Output of a DFT surrogate:

At the ML-r²SCAN+U level, SrMgCo(AsO4)2 (space group Pbcm, #57) shows a largest phonon frequency in the Brillouin zone of 934 cm^-1. At the ML-r²SCAN+rVV10 level, Hg3SbS4I (space group P63mc, #186) shows a largest phonon frequency in the Brillouin zone of 357 cm^-1. At the ML-DFT-r2SCAN level, Ba6Gd2Ti3SiO18 (space group P-1, #2) shows a largest phonon frequency in the Brillouin zone of 956 cm^-1. At the ML-r²SCAN+U level, MnInMgF6 (space group C2, #5) shows a largest phonon frequency in the Brillouin zone of 519 cm^-1. At the ML-r²SCAN+U level, SnNiCoF6 (space group P-31c, #163) shows a largest phonon frequency in the Brillouin zone of 480 cm^-1. According to ML-DFT-r2SCAN, KRb2V2HgO7 (space group C2/c) has a largest phonon frequency in the Brillouin zone of 954 cm^-1. At the ML-r²SCAN+rVV10 level, Ba12FeSi3Se20 (space group Pm) shows a largest phonon frequency in the Brillouin zone of 461 cm^-1. At the ML-r²SCAN+U level, MgNiW2O8 (space group R-3m, #166) shows a largest phonon frequency in the Brillouin zone of 1002 cm^-1. According to ML-r²SCAN+U, Mg3BeCr8F48 (space group P-1, #2) has a largest phonon frequency in the Brillouin zone of 857 cm^-1. At the ML-r²SCAN+rVV10 level, BaSr4AsSe3S3 (space group R-3m, #166) shows a largest phonon frequency in the Brillouin zone of 293 cm^-1. At the ML-DFT-r2SCAN level, Be8B2Cl5F17 (space group Pmm2, #25) shows a largest phonon frequency in the Brillouin zone of 1322 cm^-1. At the ML-DFT-r2SCAN level, Gd(SeO3)Cl (space group Pnma, #62) shows a largest phonon frequency in the Brillouin zone of 890 cm^-1. According to ML-DFT-r2SCAN, Ni3MnSe4 (space group I-42m, #121) has a largest phonon frequency in the Brillouin zone of 263 cm^-1. At the ML-r²SCAN+rVV10 level, Si6O7Cl10 (space group P21/m, #11) shows a largest phonon frequency in the Brillouin zone of 1145 cm^-1. According to ML-r²SCAN+rVV10, Y2Se2S (space group R3m, #160) has a largest phonon frequency in the Brillouin zone of 322 cm^-1. At the ML-r²SCAN+rVV10 level, CdWTeO6 (space group P-421m) shows a largest phonon frequency in the Brillouin zone of 984 cm^-1. According to ML-r²SCAN+U, AlCrWO6 (space group P42nm, #102) has a largest phonon frequency in the Brillouin zone of 879 cm^-1. According to ML-DFT-r2SCAN, CaTi(SeO4)3 (space group R3c, #161) has a largest phonon frequency in the Brillouin zone of 1033 cm^-1. At the ML-DFT-r2SCAN level, Y3HfB4 (space group Cmmm) shows a largest phonon frequency in the Brillouin zone of 723 cm^-1. At the ML-DFT-r2SCAN level, LiNdTi2O6 (space group Pmc21, #26) shows a largest phonon frequency in the Brillouin zone of 846 cm^-1. At the ML-r²SCAN+rVV10 level, CrDy2S6 (space group C2/m, #12) shows a largest phonon frequency in the Brillouin zone of 399 cm^-1. At the ML-DFT-r2SCAN level, BaSr4Ca (space group C2/m) shows a largest phonon frequency in the Brillouin zone of 138 cm^-1. At the ML-r²SCAN+rVV10 level, RuH3KN2O (space group Pbca, #61) shows a largest phonon frequency in the Brillouin zone of 3550 cm^-1. At the ML-r²SCAN+rVV10 level, K2MgZn2Se4 (space group C2/m, #12) shows a largest phonon frequency in the Brillouin zone of 299 cm^-1. According to ML-r²SCAN+rVV10, Sr18B8As5P15 (space group Cmc21) has a largest phonon frequency in the Brillouin zone of 1061 cm^-1. At the ML-DFT-r2SCAN level, CaScRh4 (space group P4/mmm) shows a largest phonon frequency in the Brillouin zone of 271 cm^-1. According to ML-DFT-r2SCAN, UTiTa2O10 (space group Fddd) has a largest phonon frequency in the Brillouin zone of 985 cm^-1. According to ML-r²SCAN+U, MnCrO4 (space group Cmcm, #63) has a largest phonon frequency in the Brillouin zone of 975 cm^-1. At the ML-DFT-r2SCAN level, NaTbSe2 (space group R-3m, #166) shows a largest phonon frequency in the Brillouin zone of 221 cm^-1. At the ML-DFT-r2SCAN level, LuAlTeO6 (space group P-31c) shows a largest phonon frequency in the Brillouin zone of 796 cm^-1. At the ML-DFT-r2SCAN level, HfSnO4 (space group C2/c) shows a largest phonon frequency in the Brillouin zone of 768 cm^-1. At the ML-r²SCAN+rVV10 level, NpU2At2Br4F6 (space group P-1) shows a largest phonon frequency in the Brillouin zone of 492 cm^-1.